Q: What does ML-r2SCAN+rVV10 give for MgZnNiPtS4 (P4/nmm)?
A: The predicted band gap is 0.00 eV.

Task: estimate the ML-r2SCAN+rVV10 with HSE06 band edges result for Ga(010) on LiNbO3(11−20) (lithium niobate structure).
Answer: electron barrier 0.65 eV

Q: What does ML-HSE06 hybrid DFT give for SrBa2BiAs (P4/mmm)?
A: The predicted band gap is 0.14 eV.

Task: estimate the ML-r2SCAN meta-GGA result for the (0001) surface of Cs2Pd2Sn (R-3m).
Answer: adsorption energy of H2O by r2SCAN -0.51 eV

Q: What does ML-r2SCAN+rVV10 with HSE06 band edges give for Cl incorporated on the Se sublattice in Ac2H2SeS (P-3m1) (under the most favorable growth conditions for the defect) (remark: further charges may be stable)?
A: The formation energy with Fermi level in mid gap is -0.84 eV.

Q: What does an ML model of the study of adsorption in HSE06 (starting from r2SCAN+rVV10's structures) give for the CuIn3Sb2Te2(001) surface (P-4m2)?
A: The adsorption energy of O by HSE06 is 1.89 eV.

Task: estimate the ML-r2SCAN+rVV10 result for a film of Cmc21 Ca3Ti2O7(110) on P-3m1 La2O3(0001) (remark: this method failed a lab check).
Answer: work of separation 1.53 J/m²

Task: estimate the ML-r2SCAN meta-GGA result for the tetragonal Sr2NiMoO6(100) surface.
Answer: surface energy 1.11 J/m2